Crystal & Symmetry & Method & Remark & Estimated min. direct gap [eV] \\
\hline
orthorhombic Cu4Li2Sr3Ge3S12 & No. 40 & ML-r2SCAN & - & 1.84 \\
tetragonal C3H2LiN3O3 & No. 115 & ML-r²SCAN+rVV10 & - & 3.98 \\
tetragonal InCoLiCl6 & No. 102 & ML-HSE06 & - & 4.12 \\
orthorhombic NbTbO3F2 & No. 33 & ML-r2SCAN & 4f levels left out & 4.20 \\
triclinic MnPd3Ca4F16 & No. 2 & ML-PBE0 & - & 3.54 \\
CaZnPbIrSbO8 & P2 & ML-HSE06 & - & 1.39 \\
rhombohedral Bi2MgTiO6 (bismuth magnesium titanate) & No. 146 & ML-HSE06 & - & 4.17 \\
triclinic PdCsH2Br8 & No. 2 & ML-r²SCAN+rVV10 & - & 0.54 \\
Rb2ReBr6 & Pc & ML-HSE06 & - & 2.73 \\
monoclinic C3H11AlOGe & No. 15 & ML-r²SCAN+rVV10 & - & 5.09 \\
rhombohedral Sr3P2Se6 & No. 167 & ML-r2SCAN & - & 2.38 \\
monoclinic KGeClF2 & No. 11 & ML-HSE06 & - & 4.87 \\